Properties predicted by machine learning for real and hypothetical materials (not first-principles results)

Calculations on Nd on Ca's site in Sr2CaBN3 (space group P4/mmm) with ML-HSE06 (remark: further charges may be stable; 4f levels left out) yield a (+/0) donor level above the valence band of 1.7 eV. With ML-r²SCAN with HSE06 band edges, we obtain for the 6H-SiC(000-1)/Pd3Sn interface (remark: this method failed a lab check) an n-type SBH of 0.9 eV. With ML-r2SCAN, we obtain for TaHf6Fe (space group Cmmm) a formation energy from the elements of 0.1 eV atom⁻¹. Calculations on Sc6Al5CoSiGe (space group P3m1) with ML-r2SCAN yield a G-modulus of 63 GPa. With ML-r2SCAN, we obtain for MgHfRhZn (space group F-43m) a formation energy from the elements of -0.5 eV atom⁻¹. With ML-HSE06, we obtain for HTlTiO3 (space group C2/c) a low-frequency dielectric constant of 29. Calculations on Sr0.64B0.27Mg0.09O1.135 glass with ML-r2SCAN (remark: a learned potential made the glass) yield an εs of 11. Calculations on a Hf3Si(3 1 0) slab (space group P4_2/n) with ML-r2SCAN yield an electron work function of 3.7 eV. Calculations on double-layer WCu2S4 with ML-r²SCAN+rVV10 (remark: this method failed a lab check) yield a work of separation of 0.28 J/m^2. Calculations on monolayer HfS2 on NbC(100) with ML-r²SCAN+rVV10 yield an unrelaxed work of separation W_sep of 0.9 J/m^2. With ML-r²SCAN with hybrid band edges, we obtain for a film of a-Zr0.7Si0.3O1.71N0.19 on 4H-SiC (remark: a learned potential made the glass; this method failed a lab check) a band offset CBM(Zr0.7Si0.3O1.71N0.19) − CBM(4H-SiC) of 0.7 eV. With ML-r²SCAN with HSE06 band edges, we obtain for the Cl_O defect in Cs2UO2(P2O7) (space group Pmmn) (remark: further charges may be stable) a (+/0) donor level above the valence band of 2.6 eV. Calculations on Fe(110) bonded to Si3N4(10−10) (β-silicon nitride type) with ML-r²SCAN+rVV10 (remark: this method failed a lab check) yield a work of separation of 3.0 J/m^2. With ML-r2SCAN, we obtain for RbSrInO3 (space group Cmcm) a low-frequency dielectric constant of 11. With ML-r2SCAN, we obtain for Cs8In2O7 (space group P2_1/c) an ion-clamped dielectric constant of 3.4. Calculations on Sb43Se48Te9 glass with an ML model of a learned potential yield a ρ of 5.4 g/cm^3. With ML-r2SCAN, we obtain for BiGaGe6O16 (space group P-1) an ion-clamped dielectric constant of 4.6. With ML-r²SCAN+rVV10, we obtain for As14Ge51P12Te23 glass (remark: a learned potential made the glass) a ρ of 5.1 g/cm^3. Calculations on Rb2AgPO4 (space group C2) (at 300 K) with ML-r2SCAN yield a lattice thermal conductivity κ_pure of isotopically pure material of 0.7 W m⁻¹ K⁻¹. Calculations on the AlGaN2(10-10)/Pt7Cu interface with ML-r²SCAN with HSE06 band edges (remark: this method failed a lab check) yield an n-type SBH of 2.3 eV. With ML-r²SCAN+rVV10 with HSE06 band edges, we obtain for cubic perovskite RbCaF3(110) grown on cubic Y2O3(110), coincidence cell 2 a band offset VBM(RbCaF3) − VBM(Y2O3) of -2.9 eV. Calculations on Co4Ga5 (space group I4/mmm) with ML-r2SCAN yield an estimated VBM–CBM gap of 0.0 eV. Calculations on LuMnInO5 (space group P-1) with ML-r²SCAN+U yield a formation energy from the elements of -2.5 eV atom⁻¹. With ML-r²SCAN+U, we obtain for a sodium ferrite(11-20) slab (space group R-3m) (from the bulk band edges) an ionisation energy of 4.7 eV.